Estimated by a model fitted to DFT

crystal & symmetry & case & method & result \\
\hline
zinc-blende GaAs & - & Cl at a site normally held by As and Cl substituting for As side by side & estimated HSE06 & complex binding energy, Cl_As(+2) + Cl_As(+2) → Cl_As–Cl_As(+4) -0.9 eV \\
monoclinic ZrO2 & P21/c & nearest-neighbor pair of Ti at a Zr site and a Ti_Zr substitution & ML-estimated HSE06 & binding energy at E_F = the conduction band's bottom -0.31 eV \\
HfZrO4 & Pc & lithium substituting for hafnium beside fluorine on the oxygen site, an ordered alloy & surrogate HSE06 & association energy for F_O(+1) + Li_Hf(0) → F_O–Li_Hf(+1) 0.67 eV \\
silicon & - & C substituting for Si beside Ag replacing a Si atom & ML-HSE06 & binding energy with the Fermi level at the conduction band's bottom 0.89 eV \\
bulk 2H-WS2 & - & La occupying one W site next to Zr on the W sublattice & ML-HSE06 & binding energy associated with La_W(+1) + Zr_W(0) → La_W–Zr_W(+1) 0.98 eV \\
MgO & Fm-3m & As_O substitutional defect immediately neighbouring Li occupying one Mg site & ML-HSE06 & complex binding energy for total charge -1 0.47 eV \\
α-quartz SiO2 & - & arsenic in place of one oxygen atom paired with yttrium on the silicon site & estimated HSE06 & complex binding energy for total charge 0 2.77 eV \\
bixbyite In2O3 & - & Te at an O site next to a Be interstitial & ML-HSE06 & binding energy (positive if they attract) (Te_O(+6) + Be_i(+2) → Te_O–Be_i(+8)) -2.68 eV \\
bulk 2H-MoS2 & - & Ga_S-Re_Mo complex & surrogate HSE06 & binding energy in the neutral charge state 1.19 eV \\
C & Fd-3m & Br atom occupying a C site paired with Ge on the C site & ML-HSE06 & energy gain upon Br_C(+3) + Ge_C(0) → Br_C–Ge_C(+3) -0.58 eV \\
anatase TiO2 & - & N replacing an O atom paired with interstitial C & ML-HSE06 & binding energy (positive if they attract) (N_O(-1) + C_i(+4) → N_O–C_i(+3)) 1.48 eV \\
β-Si3N4 & - & nearest-neighbour pair of one Na atom in an interstitial position and Zn substituting for Si & ML-estimated HSE06 & binding energy of the pair in charge state 0 1 eV \\
α-Al2O3 & - & extra Cu atom between lattice sites and Hf at a site normally held by Al side by side & surrogate HSE06 & binding energy (positive if they attract) (Hf_Al(0) + Cu_i(-1) → Hf_Al–Cu_i(-1)) 1.84 eV \\
bulk hexagonal BN & - & B_N substitution paired with a Ga atom occupying a B site & estimated HSE06 & pair binding energy (B_N(-1) + Ga_B(0) → B_N–Ga_B(-1)) 0.8 eV \\
cubic BAs & F-43m & complex of substitutional F on the As site and the Cd-on-B substitution at nearest-neighbour separation & ML-estimated HSE06 & pair binding energy (Cd_B(-1) + F_As(0) → Cd_B–F_As(-1)) 2.02 eV \\
cubic Y2O3 & - & nearest-neighbor pair of a Fe_Y substitution and an Al atom occupying an Y site & ML-predicted HSE06 & complex binding energy, Al_Y(0) + Fe_Y(+1) → Al_Y–Fe_Y(+1) 0.51 eV \\
4H-SiC & - & Al_C-P_C pair & estimated HSE06 & binding energy (positive if they attract) (Fermi level at the conduction band's bottom) 0.33 eV \\
tetragonal rutile SnO2 & - & Zr atom occupying a Sn site paired with a vacancy on the Sn site & ML-predicted HSE06 & binding energy (positive if they attract) (Fermi level at the valence band's top) 1.81 eV \\
HfO2 & Pca21 & complex of Be on the Hf site and substitutional Mg on the Hf sublattice & estimated HSE06 & binding energy for Be_Hf(0) + Mg_Hf(-2) → Be_Hf–Mg_Hf(-2) 1.06 eV \\
wurtzite ZnO & - & Ni on Zn's site next to Y on Zn's site & ML-estimated HSE06 & binding energy (positive if they attract) (Ni_Zn(0) + Y_Zn(+1) → Ni_Zn–Y_Zn(+1)) 0.01 eV \\
monoclinic Ga2O3 & - & Ti at a Ga site beside substitutional Mn on the Ga sublattice & ML-estimated HSE06 & binding energy in the neutral charge state 1.34 eV \\
A-La2O3 & - & nearest-neighbour configuration of one Te atom in place of a host O atom and a single Zr atom replacing La & ML-estimated HSE06 & binding energy associated with Te_O(+6) + Zr_La(+1) → Te_O–Zr_La(+7) 0.41 eV \\
wurtzite GaN & - & interstitial K atom and an extra H atom between lattice sites on neighbouring sites & ML-estimated HSE06 & complex binding energy, H_i(+1) + K_i(+1) → H_i–K_i(+2) -0.13 eV \\
orthorhombic Si2N2O & - & Sr on the Si sublattice next to Se on the N sublattice & ML-estimated HSE06 & charge-conserving binding energy for Se_N(+1) + Sr_Si(-1) → Se_N–Sr_Si(0) 1.81 eV \\
w-AlN & - & substitutional S on the N sublattice beside substitutional Mn on the Al sublattice & surrogate HSE06 & binding energy (positive if they attract) (Fermi level at mid-gap) 1.03 eV \\
InGaZnO4 & P2/m & La on Ga's site next to interstitial Fe, an ordered alloy & ML-estimated HSE06 & complex binding energy for total charge +3 0.23 eV \\
zinc-blende InP & - & nearest-neighbour pair of Ga on the P sublattice and a single F atom replacing P & ML-estimated HSE06 & binding energy (attraction positive) for F_P(+2) + Ga_P(+1) → F_P–Ga_P(+3) 0.05 eV \\
zinc-blende ZnSe & - & In on Zn's site next to a vacancy of Zn & ML-estimated HSE06 & stabilization energy of the pair in In_Zn(+1) + v_Zn(0) → In_Zn–v_Zn(+1) 0.31 eV \\
rhombohedral LaAlO3 & R-3c & Ba on Al's site next to P on La's site & estimated HSE06 & defect-pair binding energy for Ba_Al(0) + P_La(+2) → Ba_Al–P_La(+2) 1.34 eV \\
rutile GeO2 & P42/mnm & Be on Ge's site next to Ti on Ge's site & ML-predicted HSE06 & pair binding energy at total charge -1 0.22 eV \\